Machine-learning estimates, not calculations

With ML-estimated r2SCAN+rVV10, we obtain for Al(001) on B$_{2}$O$_{3}$(01$\bar{1}$1) (remark: this method failed a lab check: a work of adhesion's change between two substrates) an interfacial work of separation of 0.2 J m⁻².
Calculations on a tetragonal Nb$_{3}$Si(100)/cubic Nb$_{3}$Sn(100) junction with ML-estimated r2SCAN+rVV10 yield an interfacial work of separation of 4.7 J m⁻².
With ML-estimated r2SCAN+rVV10, we obtain for a hexagonal Ti$_{5}$Si$_{3}$(0001)/cubic Rb$_{2}$SnCl$_{6}$(111) junction (remark: this method failed a lab check: work of separation) an interfacial work of separation of 1.9 J m⁻².
With ML-estimated r2SCAN+rVV10, we obtain for an orthorhombic BiInO$_{3}$(100)/tetragonal TlInTe$_{2}$(110) junction an interfacial work of separation of 0.8 J m⁻².
With ML-estimated r2SCAN+rVV10, we obtain for an orthorhombic YGe(111)/hexagonal Hf(10$\bar{1}$0) junction an interfacial work of separation of 2.7 J m⁻².
With ML-estimated r2SCAN+rVV10, we obtain for a cubic ZrRu(100)/orthorhombic BiVO$_{4}$(010) junction (remark: this method failed a lab check: work of separation) an interfacial work of separation of 3.4 J m⁻².
With ML-estimated r2SCAN+rVV10, we obtain for Pm-3m HfIr3(100) on R-3 La4Ti3O12(10-14) (remark: this method failed a lab check: work of separation) an interfacial work of separation of 1.8 J m⁻².
Calculations on an orthorhombic Ag$_{3}$Sn(001)/fcc Rh(100) junction with ML-estimated r2SCAN+rVV10 yield an interfacial work of separation of 3.3 J m⁻².